Output of a DFT surrogate for possibly hypothetical materials

With ML-DFT (r2SCAN), we obtain for a WNi gate on a-ZrO2 (remark: a learned potential made the glass) a unrelaxed work of separation of 2.55 J/m².

With ML-DFT (r2SCAN), we obtain for an AuCa gate on a-ZrO2 (remark: a learned potential made the glass) a unrelaxed work of separation of 2.45 J/m².

With ML-DFT (r2SCAN), we obtain for a largely disordered Hf3Pt gate on a-ZrO2, with 7 interfacial O atoms per nm² (remark: a learned potential made the glass) a unrelaxed work of separation of 4.10 J/m².

With ML-DFT (r2SCAN), we obtain for a crystalline MoZrC2 gate on a-HfO2 (remark: a learned potential made the glass) a unrelaxed work of separation of 1.73 J/m².

With ML-DFT (r2SCAN), we obtain for a crystalline VCoC2 gate on a-HfO2, with 2 interfacial O atoms per nm² (remark: a learned potential made the glass) a unrelaxed work of separation of 2.89 J/m².

Calculations on a Zn3Hf gate on a-HfO2 with ML-DFT (r2SCAN) (remark: a learned potential made the glass) yield a unrelaxed work of separation of 1.75 J/m².

With ML-DFT (r2SCAN), we obtain for a Zr gate on a-ZrO2, with 2 interfacial O atoms per nm² (remark: a learned potential made the glass) a unrelaxed work of separation of 4.26 J/m².

With ML-DFT (r2SCAN), we obtain for a crystalline NiPt gate on a-HfO2 (remark: a learned potential made the glass) a unrelaxed work of separation of 1.42 J/m².

Calculations on a Co3Ni gate on a-ZrO2 with ML-DFT (r2SCAN) (remark: a learned potential made the glass) yield a unrelaxed work of separation of 1.94 J/m².

With ML-DFT (r2SCAN), we obtain for an IrTc gate on a-ZrO2 (remark: a learned potential made the glass) a unrelaxed work of separation of 2.54 J/m².

With ML-DFT (r2SCAN), we obtain for a Hf3Ni gate on a-Al2O3 (remark: a learned potential made the glass) a unrelaxed work of separation of 3.68 J/m².

Calculations on a crystalline RuV gate on a-ZrO2, with 7 interfacial O atoms per nm² with ML-DFT (r2SCAN) (remark: a learned potential made the glass) yield a unrelaxed work of separation of 3.04 J/m².